crystal, space group, functional, remark, result
triclinic TlGeTaS₅, P1̄, an ML model of an optimally tuned hybrid with spin-orbit coupling, -, predicted band gap 1.72 eV
SiSn (Sn fraction 0.125)/SiGe (Ge fraction 0.90625) heterojunction (substrate: Si₀.₇₅Ge₀.₂₅(001)), -, ML-HSE06 with spin–orbit coupling, this method failed a lab check, electron barrier from the first layer into the second 0.37 eV